Surrogate-model predictions

With surrogate HSE06, we obtain for a nearest-neighbor pair of a vacant phosphorus site and beryllium in place of one gallium atom in zinc-blende GaP (remark: shallow levels aren't counted) a CBM-referenced depth of ε(+2/0) of 1.76 eV. With ML-HSE06, we obtain for the nearest-neighbour pair of Mo on the Ca sublattice and substitutional N on the F site in CaF2 [Fm-3m] a charge-conserving binding energy for Mo_Ca(+1) + N_F(-2) → Mo_Ca–N_F(-1) of 2.61 eV. Calculations on interstitial Cr next to interstitial Mn in zinc-blende CdTe with ML-predicted HSE06 (remark: shallow levels aren't counted) yield a (+2/+1) level measured from the valence band maximum of 0.53 eV. Calculations on a complex of Ti replacing a Hf atom and interstitial K in monoclinic HfO2 with ML-estimated HSE06 (remark: shallow levels aren't counted) yield a ε(0/-1) − E_V of 4.93 eV. With ML-estimated HSE06, we obtain for a single B atom replacing Hf next to the Zn-on-Si substitution in hafnon, HfSiO4 an energy gain upon B_Hf(-1) + Zn_Si(-1) → B_Hf–Zn_Si(-2) of 0.81 eV. With ML-predicted HSE06, we obtain for a complex of La at a Hf site and P in place of one O atom in HfZrO4 [Pc] (an ordered alloy) a binding energy with pair and constituents neutral of 2.64 eV. Calculations on the Sn_Si-V_Si complex in α-quartz SiO2 [P3221] with ML-estimated HSE06 yield an energy released by the reaction Sn_Si(0) + v_Si(-2) → Sn_Si–v_Si(-2) of 1.91 eV. Calculations on P at a Ge site next to a Li atom at an interstitial site in diamond-cubic Ge [Fd-3m] with ML-HSE06 (remark: shallow levels aren't counted) yield a +2/0 thermodynamic level (from VBM) of 0.55 eV. With surrogate HSE06, we obtain for an interstitial Ni atom and the C-on-O substitution side by side in bixbyite Y2O3 a binding energy with pair and constituents neutral of 1.64 eV. Calculations on the nearest-neighbour configuration of one Sn atom in place of a host C atom and a single Mn interstitial in diamond with estimated HSE06 (remark: shallow levels aren't counted) yield a ε(0/-1) referenced to the valence band edge of 4.87 eV. With ML-predicted HSE06, we obtain for substitutional Be on the Ti site immediately neighbouring one Cl atom in place of a host O atom in tetragonal SrTiO3 [I4/mcm] a binding energy of the +1 complex of 0.91 eV. With ML-HSE06, we obtain for the Zn_Ga substitutional defect directly beside Ge occupying one Ga site in beta-Ga2O3 (remark: shallow levels aren't counted) a (+2/+1) level measured from the valence band maximum of 0.33 eV.